* Hf1 Rh2 Y2 (P4/mbm, tetragonal), Hf/Rh site exchange, charge: 0: ML-r2SCAN close anti-site pair energy 1.8 eV
* Ca1 O2 Ra1 (Pnma, orthorhombic), Ca/O site exchange, charge: 0: ML-r2SCAN close anti-site pair energy 9.1 eV
* YPdSn (Pnma), Pd and Sn on each other's sites, charge: 0: ML-r2SCAN close anti-site pair energy 1.6 eV
* Ca2 In1 Sn1 (P4/mmm, tetragonal), Sn/Ca site exchange, charge: 0: ML-r2SCAN close anti-site pair energy 2.1 eV
* Ge1 Ti2 (I4/mmm, tetragonal), Ti/Ge site exchange, charge: 0: ML-r2SCAN close anti-site pair energy 3.2 eV
* NaBeAs (P4/nmm), Be and Na on each other's sites, charge: 0: ML-r2SCAN close anti-site pair energy 3.2 eV
* Pt1 Sn1 Tb2 (P21/m, monoclinic), Pt/Tb site exchange, charge: 0: ML-r2SCAN close anti-site pair energy 4.3 eV
* In1 Sc2 Si1 Ti2 (P4mm, tetragonal), In/Si site exchange, charge: 0: ML-r2SCAN close anti-site pair energy 0.4 eV
* HgCd3Se4 (Pmn21), Hg and Cd on each other's sites, charge: 0: ML-r2SCAN+rVV10 close anti-site pair energy 0.1 eV
* C26H32N2O13 (C2), H and N on each other's sites, charge: 0: ML-r2SCAN close anti-site pair energy 1.2 eV
* Ca2 O2 Sn1 (I4/mmm, tetragonal), Ca/Sn site exchange, charge: 0: ML-r2SCAN close anti-site pair energy 4.1 eV
* B6 Sc2 Zn1 (Pbam, orthorhombic), Zn/Sc site exchange, charge: 0: ML-r2SCAN close anti-site pair energy 3.1 eV
* In2 Pt1 Sn2 Sr1 (Pmma, orthorhombic), In/Pt site exchange, charge: 0: ML-r2SCAN close anti-site pair energy 1.3 eV
* Ge4 La5 (P63/mcm, hexagonal), Ge/La site exchange, charge: 0: ML-r2SCAN close anti-site pair energy 3.7 eV
* La2SnTe (C2/c), Sn and La on each other's sites, charge: 0: ML-r2SCAN close anti-site pair energy 5.2 eV
* ordered Sn0.5Si0.5S2 (I-4, tetragonal), Sn/Si site exchange, charge: 0: ML-r2SCAN close anti-site pair energy 0.8 eV